Properties predicted by machine learning for real and hypothetical materials (not first-principles results)

Within ML-r2SCAN+rVV10, Y2MnSe4 (Fd-3m) is found to have a bulk modulus B0 of 60 GPa. monoclinic C4H3ClN2O2 (No. 14) was studied in ML-r2SCAN+rVV10, where its average electron effective mass equals 5.2 mₑ. SrSn0.5Ti0.5O3/NaSbO3 on SrTiO3(001) was studied in an ML model of a dielectric-dependent hybrid + SOC (remark: this method failed a lab check), where its conduction-band edge of NaSbO3 above that of SrSn0.5Ti0.5O3 equals -2.56 eV. Within ML-r2SCAN+rVV10, KAgO(110) [I4/mmm] with a ZnPdF6(01-12) [R-3] overlayer (remark: this method failed a lab check) is found to have a work per unit area to separate the interface into two free surfaces of 0.64 J/m². Within ML-DFT (r2SCAN), a neutral Al vacancy in Mo2AlC (P63/mmc) (Al-rich) is found to have a formation energy of 2.08 eV. Within ML-r2SCAN+rVV10, the (12-1) surface plane of monoclinic NbTe3 (No. 11) is found to have a γ_surf of 0.27 J/m². The (10-2) surface plane of monoclinic MgCdP4 (No. 7) (from the bulk band edges) was studied in ML-r2SCAN+rVV10, where its ionization energy equals 5.08 eV. an AlP/InxAl1−xAs (x = 0.125) heterostructure, coherently strained to (001)-oriented In0.1875Ga0.8125As was studied in ML-HSE06 + SOC (remark: this method failed a lab check), where its valence-band edge of AlP above that of In0.125Al0.875As equals -0.34 eV. orthorhombic Ca6HfZr3O14 (No. 47) was studied in ML-r2SCAN0, where its formation energy per atom equals -3.57 eV per atom. GaPO4(0001) [P3_121]/KAlF4(001) [P4/mbm] was studied in ML-r2SCAN+rVV10 with HSE06 band edges, where its valence-band edge of GaPO4 above that of KAlF4 equals 1.43 eV. Fe(110)/Ca-terminated orthorhombic perovskite-structured CaSnO3(010) was studied in ML-r2SCAN+rVV10 with HSE06 band edges, where its n-type Schottky barrier equals 0.27 eV. Within ML-r2SCAN+rVV10 with HSE06 band edges, monolayer arsenene/ZrSiS (remark: this method failed a lab check) is found to have an n-type Schottky barrier of 1.26 eV.